Neural-network predictions (not first-principles results):

Compound; Theory; Remark; Result
interface of InAsP (P content 81.25%) with In0.375Al0.5Ga0.125As grown on InP(001); ML-HSE06 with spin–orbit coupling; this method failed a lab check; electron barrier from the first layer into the second 0.31 eV
YPd3(100) grown on HfB2(10-11); ML-r2SCAN+rVV10; this method failed a lab check; work of separation 3.81 J/m²
Al2O3/largely disordered Al3Ir interface, with 4.5 O/nm² at the interface; ML-DFT (r2SCAN); a learned potential made the glass; unrelaxed work of separation 2.92 J/m²
Hf0.7Ti0.3O1.71N0.19 gate dielectric on WSe2 monolayer; ML-r2SCAN with hybrid band edges; "a learned potential made the glass; this method failed a lab check"; electron barrier 0.67 eV